Machine-learning estimates for real and hypothetical materials (not first-principles results).

When Ir(111) on WSi-ended W5Si3(110) (W5Si3 structure) is calculated with ML-r²SCAN+rVV10 (remark: this method failed a lab check), the work of separation is 5.49 J m⁻².
We ran ML-HSE06+SOC on the junction between Ge0.96875Si0.03125 and In0.6875Ga0.3125As0.5P0.5, strained to InP (001) (remark: this method failed a lab check) and found that its valence band lineup (Si0.03125Ge0.96875 measured from In0.6875Ga0.3125As0.5P0.5) is 0.80 eV.